# Machine-learning estimates (not simulated directly)

compound, symmetry, theory, result
tetragonal Bi2 Ca1 In1, "P4/mmm, no. 123", "ML-r2SCAN+rVV10, from the Fermi surface", mean plasma energy ħω_p 6.87 eV
Hf2CrZn, P4/mmm, ML-r²SCAN, ωp 3.60 eV
trigonal In1 P1 Rh2 W2, "P3̄1m, no. 162", ML-r²SCAN, ωp 4.14 eV
rhombohedral Ca1 Na2 Si4, "R3̄m, no. 166", ML-r²SCAN, ωp 1.85 eV
Ca2InSn5, Pbam, ML-r²SCAN, ωp 5.62 eV
orthorhombic Co1 Dy1 Ga1, "Pnma, no. 62", ML-r²SCAN, ωp 2.05 eV
orthorhombic F1 In3 Pt1, "Cmmm, no. 65", ML-r2SCAN+rVV10, ωp 4.48 eV
Ni2GaPt2, R-3m, ML-r²SCAN, ωp 5.52 eV
Ru2IrB, Cmcm, ML-r²SCAN, ωp 4.99 eV
orthorhombic Al10 Fe2 Ga1, "Cmcm, no. 63", ML-r²SCAN, ωp 2.17 eV
orthorhombic Ru1 Ta1, "Cmcm, no. 63", "ML-r2SCAN, from the Fermi surface", mean plasma energy ħω_p 4.11 eV
inverse Heusler Fe₂RhSi, -, ML-r²SCAN, ωp 5.14 eV
monoclinic Ca6 Cr1 Gd3, "P2₁/m, no. 11", ML-r²SCAN, ωp 1.23 eV
trigonal Cu4 Mg3 Sc2 Sn1 Ta6, "P3m1, no. 156", ML-r²SCAN, ωp 2.62 eV
tetragonal C1 Ge1 La2 N1, "P4/mmm, no. 123", ML-r²SCAN, ωp 3.95 eV
Hf2Al2CdNi3Au4, P3m1, ML-r²SCAN, ωp 3.93 eV
orthorhombic Bi2 Ni1, "Pnma, no. 62", ML-r2SCAN+rVV10, ωp 3.93 eV
hexagonal Al1 Ga3 Ge2 Y3, "P6̄2m, no. 189", ML-r²SCAN, ωp 3.59 eV
monoclinic N4 Nb1 Sr1 Ta2, "P2/m, no. 10", ML-r²SCAN, ωp 5.00 eV
monoclinic Ag5 Nb12 Ta20 U8, "Cm, no. 8", ML-r²SCAN, ωp 2.32 eV
Mg2AlPd4Pt4Rh, Cm, ML-r²SCAN, ωp 3.79 eV
tetragonal La2 Mg1 Pd4 Sn3, "P4̄m2, no. 115", ML-r²SCAN, ωp 3.91 eV
cubic Ge1 Os4 Sb12, "Im3̄, no. 204", ML-r²SCAN, ωp 2.04 eV
Sr3Zn2Ga2, C2/m, ML-r²SCAN, ωp 3.16 eV